Machine-learning estimates, not calculations

| Compound | Theory | Remark | Work of separation [J/m^2] |
|---|---|---|---|
| C2/m AlNbO4(110) on F-43m ScAuSn(110) | ML-r2SCAN+rVV10 | - | 1.3 |
| VB2(10-11) grown on Au(100) | ML-r2SCAN+rVV10 | - | 2.55 |
| Fm-3m Co2MnAl(111) on F-43m NiMnSb(100) | ML-r2SCAN+rVV10 | - | 3.86 |
| FeAl6(100) grown on NiMnSb(100) | ML-r2SCAN+rVV10 | - | 3.02 |
| Pt2Ge3(100) grown on CaAg(010) | ML-r2SCAN+rVV10 | - | 2.18 |
| ThNi2(10-11) grown on LaCd(110) | ML-r2SCAN+rVV10 | - | 2.18 |
| SmRh(110) grown on Ag2BaGeS4(001) | ML-r2SCAN+rVV10 | this method failed a lab check: work of separation | 1.56 |
| Pm-3m Ti3InN(100) on I4/mcm W2B(101) | ML-r2SCAN+rVV10 | - | 4.29 |
| P213 RhSi(110) on I4/mmm NbGa3(001) | ML-r2SCAN+rVV10 | - | 2.86 |
| Pm-3m YbIn(111) on P4/nmm SnO(001) | ML-r2SCAN+rVV10 | this method failed a lab check: work of separation | 0.75 |
| PtSi(100) grown on MgB7(001) | ML-r2SCAN+rVV10 | this method failed a lab check: work of separation | 3.46 |
| AuZn(110) grown on HfMo2(100) | ML-r2SCAN+rVV10 | - | 3.77 |
| Li3As(10-10) grown on Ca4As2O(101) | ML-r2SCAN+rVV10 | - | 1.03 |
| BaPd(010) grown on AgScO2(11-20) | ML-r2SCAN+rVV10 | this method failed a lab check: work of separation | 1.15 |
| Nd2O3(0001) grown on Nd2O2Se(0001) | ML-r2SCAN+rVV10 | - | 2.29 |
| PaIr3(110) grown on Th2N2Te(103) | ML-r2SCAN+rVV10 | this method failed a lab check: work of separation | 2.51 |
| Zr(0001)/CoSi(001) (FeSi structure) | ML-r2SCAN+rVV10 | this method has passed no lab check, and failed one on pairs that react | 4.27 |
| VN(100) grown on Cu2GeTe3(010) | ML-r2SCAN+rVV10 | - | 0.65 |
| Sr(10-10) grown on SrMg2Bi2(10-11) | ML-r2SCAN+rVV10 | this method failed a lab check: work of separation | 0.71 |
| Au(111)/Ni2B(112) (CuAl2 structure) | ML-r2SCAN+rVV10 | this method has passed no lab check, and failed one on pairs that react | 3.13 |
| TaB2(10-11) grown on LaZn(111) | ML-r2SCAN+rVV10 | - | 2.48 |
| CaTi2O4(010) grown on ThIr5(11-21) | ML-r2SCAN+rVV10 | - | 2.91 |
| Pt(100) grown on SnSe2(0001) | ML-r2SCAN+rVV10 | this method failed a lab check: work of separation | 2.04 |
| Cd(0001) grown on AlAs(110) | ML-r2SCAN+rVV10 | this method failed a lab check: work of separation | 0.61 |